Task: estimate the ML-r2SCAN+rVV10 result for Rb3NaNp2Sn6 (C2/m).
Answer: estimated band gap E$_{g}$ 0.2 eV

Q: What does ML-r²SCAN give for cubic Ga$_{2}$Sn$_{2}$O$_{7}$ (100) (Fd$\bar{3}$m)?
A: The γ$_{surf}$ is 1.3 J/m².